ML-r2SCAN+rVV10 predicts that Fm-3m SrSe(100) on P-3m1 PtS2(0001) has an interface dipole potential step ΔV of -0.6 eV.
ML-r2SCAN+rVV10 gives Zr(10-11) [P63/mmc] grown on MoTe2(0001) [P63/mmc] an interface dipole potential step ΔV of -0.5 eV.
ML-r2SCAN+rVV10 gives ScGe(001) [Cmcm] grown on BaMg2As2(10-11) [P-3m1] an interface dipole potential step ΔV of 0.9 eV.
ML-r2SCAN+rVV10 gives RuB2(100) [Pmmn] grown on BaHBr(101) [P4/nmm], coincidence cell 4 an interface dipole potential step ΔV of 1.4 eV.
ML-r2SCAN+rVV10 predicts that MgGeAs2(001) [I-42d] grown on LaSF(001) [P4/nmm] has an interface dipole potential step ΔV of 0.3 eV.
ML-r2SCAN+rVV10 gives Be(0001) [P63/mmc] grown on Mg2Ge(110) [Fm-3m] an interface dipole potential step ΔV of 1.9 eV.
ML-r2SCAN+rVV10 predicts that P-3m1 AgScSe2(0001) on P63/mmc InGaO3(10-12), fit 3 has an interface dipole potential step ΔV of -1.1 eV.
ML-r2SCAN+rVV10 predicts that LaAlO3(01-12) [R-3c] grown on AlInP2(112) [P-4m2] [zincblende (110)] has an interface dipole potential step ΔV of -2.9 eV.